These calculated values have been blurred a little, so none is exact.

The short answer is that the approximate r²SCAN (VASP, relaxed, force limit: 0.1, k points: 4) n-SBH change for P for Ge in the film (site 11, with 6 Ti and 2 Si as neighbours) at a contact of amorphous Ti0.50(Si,Ge)0.50 on Si0.5Ge0.5, sample 10 is 0.02 eV.
With the approximate HSE06 (VASP, unrelaxed, k points: 2) functional, the n-SBH change for the Si/amorphous Ti0.50Si0.50 interface (sample 26) with P in place of Si at site 2 of layer 2 (neighboring atoms: 1 Ti and 4 Si) works out to about -0.1 eV.
With the approximate HSE06 with spin–orbit coupling functional, the n-SBH change for the Si/amorphous Ni0.50Si0.50 interface (sample 4) with B in place of Si at site 3 of layer 1 (neighboring atoms: 2 Ni and 3 Si) works out to about 0.31 eV.
Estimated n-SBH change for the Si/amorphous Ti0.50Si0.50 interface (sample 14) with B in place of Si at site 3 of layer 1 (neighboring atoms: 4 Ti and 2 Si) (approximate HSE06 with spin–orbit coupling): about 0.1 eV.
Approximate r²SCAN (VASP, unrelaxed, k points: 4) predicts the n-SBH change for a-Ti0.50Ge0.50/Ge interface model 2 with As_Ge in plane 3 (site 1, 4 Ge in the first shell) to be about -0.4 eV.
With exchange and correlation described by approximate HSE06 with spin–orbit coupling, the n-SBH change for a-Ti0.50Si0.50/Si interface model 15 with P_Si in plane 3 (site 4, 4 Si in the first shell) is about -0.5 eV.
The entry for the In_Si defect coordinated to 1 Ge and 3 Si at site 1 in plane 2 of Si0.5Ge0.5/a-Ti0.33(Si,Ge)0.67 junction sample 4 records the approximate HSE06 with spin–orbit coupling n-SBH change as 0.42 eV.
For a system consisting of the Si/amorphous Ti0.50Si0.50 interface (sample 7) with Ga in place of Si at site 2 of layer 2 (neighboring atoms: 1 Ti and 4 Si), the approximate r²SCAN (VASP, unrelaxed) n-SBH change is 0.3 eV.
Approximate r²SCAN (VASP, relaxed) predicts the n-SBH change for Ga replacing Ge in layer 1 at an amorphous Ti0.33(Si,Ge)0.67 contact to Si0.5Ge0.5 (sample 3, site 3, nearest neighbours: 2 Ti, 1 Ge, 2 Si) to be 0.2 eV.
Note that the approximate HSE06 (VASP, unrelaxed, spin orbit: False) n-SBH change for sample 10 of the contact of amorphous Ti0.50(Si,Ge)0.50 on Si0.5Ge0.5 with Ge replaced by In at plane 3, site 3 (2 Ge and 2 Si neighbours) is about 0.40 eV.
Note on the S_Si defect coordinated to 3 Ge and 1 Si at site 1 in plane 2 of Si0.5Ge0.5/a-Ti0.50(Si,Ge)0.50 junction sample 11: n-SBH change with approximate r²SCAN (Ansatz, unrelaxed) is -0.69 eV.
The approximate r²SCAN (VASP, unrelaxed, k points: 2, spin orbit: False) value of the n-SBH change for P for Si in plane 5 (site 1, with 4 Si as neighbours) at a contact of amorphous Hf0.50Si0.50 on Si, sample 2 is -0.61 eV.
System: S for Ge in the film (site 8, with 4 Ti and 2 Ge as neighbours) at a contact of amorphous Ti0.50(Si,Ge)0.50 on Si0.5Ge0.5, wide sample 3; functional: approximate r²SCAN (VASP, relaxed); n-SBH change: -0.10 eV.
